ML-DFT (r2SCAN) predicts that the point defect V_Ir (q = 0) in HfIrMnZr (space group F-43m) (Ir-rich) has a defect formation energy of 3.54 eV.

ML-r2SCAN+rVV10 gives the (100) surface plane of Br2FNbO (space group P21/c) an ionization potential of 7.51 eV.

ML-r2SCAN+rVV10 predicts that H11NO7Se7 (space group P21) has a hole mass of 6.1 m_e.

ML-r2SCAN+rVV10 predicts that amorphous Sn43In24Zr17Ga16 oxide (remark: a learned potential made the glass) has a Young's modulus of 124 GPa.

ML-DFT (r2SCAN) gives BaZr2Si8N14 (space group P3m1) a mean electron mass of 1.24 electron masses.

ML-DFT (r2SCAN) predicts that the point defect V_La (q = 0) in AlLa2Mg3Sr4 (space group P-4m2) (La-rich) has a defect formation energy of 1.37 eV.

ML-r2SCAN+rVV10 gives the (11-23) surface plane of Pb4S4SnTe (space group R3m) an ionization potential of 4.52 eV.

ML-r2SCAN+rVV10 with HSE06 band edges gives a ScPt3 (100) (Pm-3m)/Cu2CdGeSe4 (103) (I-42m) stack (remark: this method failed a lab check) an electron barrier of 0.18 eV.

ML-r2SCAN+rVV10 with HSE06 band edges predicts that the point defect Tm_Sc in SbScSe3 (space group P21/m) (at the allowed chemical potentials that minimize its formation energy) (remark: further charges may be stable) has a formation energy with Fermi level in mid gap of 0.05 eV.

ML-DFT (r2SCAN) predicts that Sc in Mo at 900 K has a free energy of segregation to grain boundaries of -0.47 eV.

ML-DFT (r2SCAN) gives AgCr4FeSe8 (space group F-43m) (remark: without LO-TO splitting) a top optical phonon of 285 cm⁻¹.

ML-DFT (r2SCAN) predicts that a neutral O vacancy in In7Ge3O14 (space group P21) (O-rich) has a defect formation energy of 2.88 eV.